Estimates, from a fitted model

# ML-estimated average volume per atom [Å³]; ML-estimated bulk modulus [GPa]
Cu₂Mg₂Na₁₂P₂O₁₅ = 12.45 60
PtZn₃La₄Ba₄O₁₅ (P6₃mc, #186) = 15.39 116
Sr₂SI₂O₄ (C2/c, #15) = 21.7 38.1
Cmme Cu7As2S12 = 18.59 58
MnCe₃HCl₄O₇ = 17.64 58
Ba2Zn2Cr7Si2Ga2O22 = 11.45 151
TlH₂C₆Br₃O = 18.06 10.5
NH4Zn2BO3Br2 = 14.07 27.0
H₇C₂GaCl₄S = 15.68 8.3
K₂B₁₂Co₂O₂₁ = 10.62 69
TaMgCaO₄F = 12.49 112
Ca9Mn4Cu2O14 = 13.15 111
Al₈Cr₄Sm = 15.95 108
NdOYS2 = 20.2 94
KRb2FeC6N6 = 19.40 23.2
NaTa3Se8 = 23.5 39.0